Surrogate-model predictions

1. Pm-3n Nb3Te(111) on Pm-3n Nb3Au(100): estimated r²SCAN+rVV10 work of separation W_sep 4.08 J/m²
2. C2/m Ta2Te3(20-1)/Fm-3m Al(100) stack: estimated r²SCAN+rVV10 work of separation W_sep 0.48 J/m²
3. P21/m TaSe3(001)/Fd-3m TiW(100) [bcc (100)] stack: estimated r²SCAN+rVV10 work of separation W_sep 2.73 J/m²
4. P4/mbm Hf3Ge2(110)/Fd-3m C(100) stack: estimated r²SCAN+rVV10 (remark: this method failed a lab check: work of separation) work of separation W_sep 5.88 J/m²
5. Pmn21 WTe2(001)/Pm-3m TiRu(110) stack: estimated r²SCAN+rVV10 work of separation W_sep 1.73 J/m²
6. Pm-3m YB6(111)/Fm-3m Co2MnSn(100) stack: estimated r²SCAN+rVV10 work of separation W_sep 3.32 J/m²
7. P4/mbm V3B2(201)/Pm-3m CuAu3(110) stack: estimated r²SCAN+rVV10 work of separation W_sep 3.43 J/m²
8. P63/mmc Hf(10-11)/P4/nmm PbBrF(001) stack: estimated r²SCAN+rVV10 (remark: this method failed a lab check: work of separation) work of separation W_sep 1.55 J/m²
9. Pm-3m YZn(110)/P6/mmm MgB2(10-11) stack: estimated r²SCAN+rVV10 work of separation W_sep 2.55 J/m²
10. F-43m BeTe(100)/I-4 Cu2ZnSnSe4(001) stack: estimated r²SCAN+rVV10 work of separation W_sep 1.77 J/m²
11. C2/m Ni3Sn4(001)/P63/mcm Sc5Ge3(10-10) stack: estimated r²SCAN+rVV10 work of separation W_sep 2.51 J/m²
12. Fm-3m Ni(111)/Fd-3m YRh2(111) stack: estimated r²SCAN+rVV10 work of separation W_sep 3.48 J/m²
13. P4/mbm Mo3B2(100) on Im-3m Ta(100): estimated r²SCAN+rVV10 work of separation W_sep 5.12 J/m²
14. Fm-3m LaS(100)/Fm-3m Co2MnAl(111) stack: estimated r²SCAN+rVV10 work of separation W_sep 2.18 J/m²
15. Cmcm CaAg(010)/Fm-3m Rh(100) stack: estimated r²SCAN+rVV10 work of separation W_sep 2.89 J/m²
16. P4/nmm ThOS(001) on P4mm PbTiO3(100): estimated r²SCAN+rVV10 work of separation W_sep 1.04 J/m²
17. P-6m2 MoP(10-11)/I4/m Ga2Te5(121) stack: estimated r²SCAN+rVV10 (remark: this method failed a lab check: work of separation) work of separation W_sep 1.72 J/m²
18. P-62m Pd2Ge(10-10)/Cmce P(010) stack: estimated r²SCAN+rVV10 (remark: this method failed a lab check: work of separation) work of separation W_sep 1.33 J/m²
19. P63/mmc Ru(10-11) on I4/mcm CoSn2(101): estimated r²SCAN+rVV10 work of separation W_sep 3.82 J/m²
20. Pnma CoB(110)/I41/a SrMoO4(001) stack: estimated r²SCAN+rVV10 (remark: this method failed a lab check: work of separation) work of separation W_sep 1.06 J/m²
21. I41md TaP(001) on P63/mmc Os(0001): estimated r²SCAN+rVV10 work of separation W_sep 6.12 J/m²
22. Fd-3m Pd13Te3(111)/Pn-3m SiC2N4(111) stack: estimated r²SCAN+rVV10 (remark: this method failed a lab check: work of separation) work of separation W_sep 1.31 J/m²
23. Im-3m Cr(110)/P63/mmc Ru2B3(10-10) stack: estimated r²SCAN+rVV10 work of separation W_sep 5.06 J/m²
24. Fm-3m Rh(110)/Fm-3m NaCl(110) stack: estimated r²SCAN+rVV10 (remark: this method failed a lab check: work of separation) work of separation W_sep 0.87 J/m²